These calculated values have been blurred a little, so none is exact.

For an Al substitutional on Ge paired with a N substitutional on O (AlGe–NO) in alpha-quartz germanium(IV) oxide (P3<sub>1</sub>21, #152), approximate HSE gives the E<sub>b</sub> (neutral defects, positive = bound) as 0.67 eV.
The table lists the approximate r²SCAN E(d = 4.47 Å) − E(nearest pair) for q = +3 (lowest found) for a Ge substitutional on Y paired with the O vacancy (GeY–VO) in cubic yttrium sesquioxide (Ia-3, #206) as about 1.40 eV.
Note on a (11-24) grain boundary in Ru with interstitial S at site 2: segregation energy per point defect with approximate r2SCAN (VASP, on a learned potential's structure, cutoff ev: 450, mesh ang: 32, semicore: True) is -2.03 eV.
Based on approximate HSE, the E<sub>b</sub> (neutral defects, positive = bound) for B on Si's site next to C on Si's site in 3C-SiC (F-43m) is estimated at about 0.2 eV.
